Estimated by a model fitted to DFT

Interstitial C next to interstitial Cr in corundum (Al2O3) was studied in ML-estimated HSE06 (remark: shallow levels aren't counted), where its transition level below conduction band (+7/+6) equals 7.33 eV.

Within ML-estimated HSE06, P on O's site next to Y on Hf's site in monoclinic HfO2 (remark: shallow levels aren't counted) is found to have a position of the +2/+1 level above the VBM of 2.63 eV.

Within estimated HSE06, a nearest-neighbor pair of a Fe atom at an interstitial site and Ag substituting for Si in diamond cubic Si [Fd-3m] is found to have a binding energy with the Fermi level at the valence band's top of 0.71 eV.

Within ML-predicted HSE06, Ga at a site normally held by As next to one C atom in an interstitial position in zinc-blende GaAs (remark: shallow levels aren't counted) is found to have a position of the +1/0 level above the VBM of 0.13 eV.